Within ML-r²SCAN+rVV10, CuZn(110) on PtCoO2(01−12) (delafossite structure) (remark: this method failed a lab check) is found to have a contact angle θ of 71 degrees.
Within ML-r²SCAN+rVV10, Mo (110) on top of LiAlO$_{2}$ (100) (γ-LiAlO2 type) (remark: this method failed a lab check) is found to have a contact angle θ of 136 degrees.
AgMg(110) on MoSi2(110) (molybdenum disilicide structure) was studied in ML-r²SCAN+rVV10 (remark: this method failed a lab check), where its contact angle θ equals 8 degrees.
NiAl (110) on top of Zr-terminated ZrB$_{2}$ (0001) (aluminium diboride type) was studied in ML-r²SCAN+rVV10 (remark: this method failed a lab check), where its contact angle θ equals 9 degrees.